Surrogate-model predictions

Calculations on CuAu(101)/scheelite-type lead tungstate (101) with ML-estimated r²SCAN+rVV10 (remark: this method failed a lab check: a work of adhesion's change between two substrates) yield a work of separation of 0.6 J/m².

With ML-estimated r²SCAN+rVV10, we obtain for C2/m ZnV2O6(001) on Pmn21 Ag3AsS4(010) a work of separation of 0.4 J/m².

Calculations on Pm-3m LaMg(110) on Cmce CoGe2(111) with ML-estimated r²SCAN+rVV10 yield a work of separation of 2.6 J/m².

With ML-estimated r²SCAN+rVV10, we obtain for tungsten(110)/orthorhombic perovskite-type strontium stannate (001) (remark: this method failed a lab check: a work of adhesion's change between two substrates) a work of separation of 3.2 J/m².

With ML-estimated r²SCAN+rVV10, we obtain for P4/mmm MnIr(112) on Cmc21 Ge2ON2(110) (remark: this method failed a lab check: work of separation) a work of separation of 2.3 J/m².

Calculations on aluminum(001)/Mg-terminated aluminium diboride-type magnesium diboride (0001) with ML-estimated r²SCAN+rVV10 (remark: this method has passed no lab check, and failed one on pairs that react) yield a work of separation of 2 J/m².

Calculations on R-3m HgIn(10-14) on Cmc21 Ag2GeS3(100) with ML-estimated r²SCAN+rVV10 (remark: this method failed a lab check: work of separation) yield a work of separation of 0.6 J/m².

Calculations on a film of cubic SrTl(100) on cubic diiridium phosphide (110) with ML-estimated r²SCAN+rVV10 yield a work of separation of 2.4 J/m².

With ML-estimated r²SCAN+rVV10, we obtain for a film of tetragonal lead chlorofluoride (001) on orthorhombic antimony selenide (101) a work of separation of 0.2 J/m².

With ML-estimated r²SCAN+rVV10, we obtain for calcium(001)/δ-MoN-type molybdenum mononitride (101̄1) (remark: this method has passed no lab check, and failed one on pairs that react) a work of separation of 2.7 J/m².

With ML-estimated r²SCAN+rVV10, we obtain for a film of cubic MgAu(111) on cubic Co₂MnGa(110) a work of separation of 2.4 J/m².

Calculations on a film of cubic trinickel silicide (100) on hexagonal strontium(101̄1) with ML-estimated r²SCAN+rVV10 yield a work of separation of 2.4 J/m².